Estimated by a model fitted to DFT

cubic diamond (C), Na-vacancy pair (Na_i–V_C) | ML-estimated DFT-HSE06 | binding energy (positive if they attract) (between neutral defects): 7.33 eV
rhombohedral TaLiO3, interstitial Ge diffusion, q = +4 | estimated DFT-r2SCAN | migration barrier: 2.57 eV
ZrHfO4 (Pc, monoclinic), N-vacancy pair (N_i–V_O), atomically ordered alloy | ML-estimated DFT-HSE06 (remark: shallow levels aren't counted) | transition level below conduction band (+3/+1): 3.63 eV
GaAs, Si-Re pair (Si_As–Re_Ga) | estimated DFT-HSE06 | binding energy (positive if they attract) (Re_Ga(0) + Si_As(-1) → Re_Ga–Si_As(-1)): 0.2 eV
quartz (SiO2) (P3_221, trigonal), C-Mg pair (C_i–Mg_Si) | ML-predicted DFT-HSE06 | binding energy (positive if they attract) (Mg_Si(-1) + C_i(+1) → Mg_Si–C_i(0)): 3.95 eV
wurtzite BeO, F-Si pair (F_i–Si_O) | estimated DFT-HSE06 | binding energy (positive if they attract) (between neutral defects): 4.06 eV
alpha-Al2O3 (R-3c), Mg on Al's site next to interstitial K | ML-predicted DFT-HSE06 | binding energy (positive if they attract) (Mg_Al(-1) + K_i(+1) → Mg_Al–K_i(0)): 0.63 eV
polar orthorhombic HfO2 (Pca2_1, orthorhombic), Na-C pair (Na_Hf–C_O) | ML-estimated DFT-HSE06 | binding energy (positive if they attract) (between neutral defects): 7.64 eV
ZnGaInO4 (P2/m, monoclinic), Fe-Si pair (Fe_i–Si_Ga), atomically ordered alloy | ML-DFT-HSE06 | binding energy (positive if they attract) (between neutral defects): 0.12 eV
GaN, O-As pair (O_N–As_Ga) | ML-estimated DFT-HSE06 | binding energy (positive if they attract) (As_Ga(+2) + O_N(+1) → As_Ga–O_N(+3)): -1.57 eV
cubic Sc2O3 (Ia-3), Nb on Sc's site next to P on O's site | ML-DFT-HSE06 | binding energy (positive if they attract) (between neutral defects): 2.72 eV
tetragonal TiSrO3, Mn-C pair (Mn_Sr–C_O) | ML-estimated DFT-HSE06 | binding energy (positive if they attract) (C_O(+6) + Mn_Sr(0) → C_O–Mn_Sr(+6)): 1.08 eV
BN (F-43m), O on N's site next to Zr on B's site | ML-predicted DFT-HSE06 (remark: shallow levels aren't counted) | transition level below conduction band (0/-2): 0.58 eV
ZnO, Si-Mg pair (Si_O–Mg_Zn) | ML-estimated DFT-HSE06 (remark: shallow levels aren't counted) | transition level above valence band (+1/0): 1.16 eV
MgO, P–vacancy pair moving on the O sublattice, q = +1 | ML-DFT-r2SCAN | migration barrier: 3.11 eV
AlN, S-Ga pair (S_N–Ga_N) | estimated DFT-HSE06 | binding energy (positive if they attract) (Ga_N(0) + S_N(+1) → Ga_N–S_N(+1)): 0.29 eV